Approximate values from a learned model for real and hypothetical materials.

ML-r2SCAN+rVV10 run on cesium strontium iodide (Cs₆SrI₈) (Fm3̄m) finished: predicted band-gap deformation potential dE_g/d ln V = -1.5 eV
ML-DFT (r2SCAN) run on KLiNd₂O₁₆W₄ (C2/c) (remark: 4f levels left out) finished: predicted band-gap deformation potential dE_g/d ln V = 0.9 eV